Estimated by a model fitted to DFT

## Im-3m W(111) on R-3m PtTe(0001)
ML-predicted r2SCAN+rVV10 results
work of separation: 2.15 J/m²

## ScAl3C3(0001)/ε-GaSe(0001)
ML-predicted r2SCAN+rVV10 results
work of separation: 0.88 J/m²